These calculated values have been blurred a little, so none is exact

With approximate HSE06, we obtain for a pair made of Si substituting for As and Si substituting for As in GaAs an E$_b$ (positive if bound) for $\mathrm{Si_{As}}$ (q = -1) + $\mathrm{Si_{As}}$ (q = -1) + 2 h⁺ ⇌ ($\mathrm{Si_{As}}$–$\mathrm{Si_{As}}$) (q = 0) of -0.06 eV.
Calculations on a pair made of Zr substituting for Ga and In substituting for Ga in β-Ga$_2$O$_3$ with approximate HSE06 yield an E$_b$ (positive if bound) for neutral defects of -0.25 eV.